According to ML-r2SCAN+rVV10, Zr (0001)/1L-MoSSe (S side down) has an unrelaxed work of separation W_sep of 3.19 J m⁻².
According to ML-r2SCAN+rVV10, Ru (0001)/1L-GaS has an unrelaxed work of separation W_sep of 1.23 J m⁻².
At the ML-r2SCAN+rVV10 level, Cu3Au (111)/1L-ZrSe2 shows an unrelaxed work of separation W_sep of 0.89 J m⁻².
At the ML-r2SCAN+rVV10 level, Bi (01-12)/1L-WS2 shows an unrelaxed work of separation W_sep of 0.34 J m⁻².